ML-r2SCAN with HSE06 band edges predicts that Va$_{\mathrm{O}}$ in Sr$_2$Y(CO$_3$)$_2$F$_3$ [#60] (remark: further charges may be stable) has a transition level above valence band (+1/0) of 3.05 eV.
ML-HSE06 hybrid DFT gives H$_{\mathrm{i}}$ in indium vanadate [#13] (remark: further charges may be stable) a transition level above valence band (+1/0) of 2.16 eV.
ML-HSE06 hybrid DFT gives C$_{\mathrm{O}}$ in auric oxide [#43] (remark: further charges may be stable) a transition level above valence band (+1/0) of 0.79 eV.
ML-DD-RSH-CAM gives Ni$_{\mathrm{Zr}}$ in Zr$_2$Ni$_2$InSb [#6] (remark: further charges may be stable) a transition level above valence band (+1/0) of 0.01 eV.
ML-HSE06 hybrid DFT predicts that Br$_{\mathrm{O}}$ in SrMg$_2$O$_3$ [#164] (remark: further charges may be stable) has a transition level above valence band (+1/0) of 5.10 eV.
ML-HSE06 hybrid DFT gives Fe vacancy in Fe2Ti2O7 [C2/m] (remark: further charges may be stable) a transition level above valence band (+1/0) of 1.26 eV.
ML-r2SCAN meta-GGA predicts that Mn$_{\mathrm{Ga}}$ in gallium(III) nitride [#186] (remark: further charges may be stable) has a transition level above valence band (+1/0) of 1.20 eV.
ML-r2SCAN with HSE06 band edges gives O vacancy in PbEr2O4 [Pnma] (remark: further charges may be stable; 4f levels left out) a transition level above valence band (+1/0) of 2.75 eV.
ML-r2SCAN with HSE06 band edges predicts that Hf$_{\mathrm{N}}$ in LiAcHf$_2$N$_4$ [#63] (remark: further charges may be stable) has a transition level above valence band (+1/0) of 1.16 eV.
ML-r2SCAN with HSE06 band edges gives interstitial H in CoAs2 [P21/c] (remark: further charges may be stable) a transition level above valence band (+1/0) of 0.38 eV.
ML-HSE06 hybrid DFT predicts that Tc on In's site in InGaO3 [R-3] (remark: further charges may be stable) has a transition level above valence band (+1/0) of 2.54 eV.
ML-HSE06 hybrid DFT predicts that O$_{\mathrm{i}}$ in C$_{10}$H$_{18}$O$_5$ [#5] (remark: further charges may be stable) has a transition level above valence band (+1/0) of 0.63 eV.